Task: estimate the ML-r²SCAN with hybrid band edges result for the a-B0.8La0.2O0.91N0.39/InP heterojunction (remark: a learned potential made the glass; this method failed a lab check).
Answer: conduction-edge offset (B0.8La0.2O0.91N0.39 relative to InP) 3.62 eV